Q: What does ML-r2SCAN with HSE06 band edges give for a substitutional Cu impurity at the Ga site in gallium arsenide [F4̄3m] (in the growth that favours it most) (remark: further charges may be stable)?
A: The formation energy (E_F = E_g/2) is 0.7 eV.

Task: estimate the ML model of the study of a defect (r2SCAN, against HSE06's band edges) result for interstitial Al in LuTaO4 [P2/c] (remark: further charges may be stable).
Answer: defect formation energy E_f (E_F at midgap, most favorable chemical potentials) 0.0 eV

Q: What does ML-r2SCAN+rVV10 with HSE06 band edges give for N on S's site in Bi2TeS2 [R3m] (in the growth that favours it most) (remark: further charges may be stable)?
A: The formation energy (E_F = E_g/2) is 2.9 eV.

Q: What does ML-r2SCAN with HSE06 band edges give for Cl on O's site in Ba2InGaO5 [Imma] (in the growth that favours it most) (remark: further charges may be stable)?
A: The formation energy (E_F = E_g/2) is 1.3 eV.

Task: estimate the ML-r2SCAN+rVV10 with HSE06 band edges result for a substitutional La impurity at the Hg site in Mg₂HgSe₃ [Cc] (in the growth that favours it most) (remark: further charges may be stable).
Answer: formation energy (E_F = E_g/2) 1.2 eV

Task: estimate the ML-r2SCAN with HSE06 band edges result for a substitutional C impurity at the O site in Bi₃InO₆ [R3̄] (in the growth that favours it most) (remark: further charges may be stable).
Answer: formation energy (E_F = E_g/2) 5.0 eV

Task: estimate the ML model of the study of a defect (r2SCAN, against HSE06's band edges) result for interstitial H in SiO2 [C2/c] (remark: further charges may be stable).
Answer: defect formation energy E_f (E_F at midgap, most favorable chemical potentials) 2.0 eV

Q: What does ML-r2SCAN with HSE06 band edges give for an O interstitial in Be₂Ge₃O₈ [P2/m] (in the growth that favours it most) (remark: further charges may be stable)?
A: The formation energy (E_F = E_g/2) is 4.2 eV.

Task: estimate the ML-r2SCAN with HSE06 band edges result for a vacant Zr site in MgZrIrAl [F4̄3m] (in the growth that favours it most) (remark: further charges may be stable).
Answer: formation energy (E_F = E_g/2) -0.1 eV

Task: estimate the ML-r2SCAN with HSE06 band edges result for an I interstitial in RbSr₂AsI₂ [R3̄m] (in the growth that favours it most) (remark: further charges may be stable).
Answer: formation energy (E_F = E_g/2) 2.3 eV

Task: estimate the ML-r2SCAN with HSE06 band edges result for F vacancy in AgY4F13 [I-4] (in the growth that favours it most) (remark: further charges may be stable).
Answer: formation energy (E_F = E_g/2) 2.2 eV

Task: estimate the ML-r2SCAN+rVV10 with HSE06 band edges result for a substitutional F impurity at the S site in Be₃MgS₄ [P4̄3m] (in the growth that favours it most) (remark: further charges may be stable).
Answer: formation energy (E_F = E_g/2) 1.0 eV

Q: What does ML-r2SCAN with HSE06 band edges give for a vacant S site in ordered K₀.₇₅Na₀.₂₅In₀.₅Ga₀.₅S₂ [C2/c] (in the growth that favours it most) (remark: further charges may be stable)?
A: The formation energy (E_F = E_g/2) is 1.0 eV.

Task: estimate the ML-r2SCAN with HSE06 band edges result for a vacant Sb site in ordered K₂CuSb₀.₅As₀.₅ [Amm2] (in the growth that favours it most) (remark: further charges may be stable).
Answer: formation energy (E_F = E_g/2) 1.6 eV

Q: What does ML-r2SCAN with HSE06 band edges give for K on the Sc site in BaKScS₃ [P312] (in the growth that favours it most) (remark: further charges may be stable)?
A: The formation energy (E_F = E_g/2) is 1.1 eV.

Q: What does an ML model of the study of a defect (r2SCAN, against HSE06's band edges) give for H in an interstitial position in GeSi₂O₆ [C2/c] (remark: further charges may be stable)?
A: The defect formation energy E_f (E_F at midgap, most favorable chemical potentials) is 1.0 eV.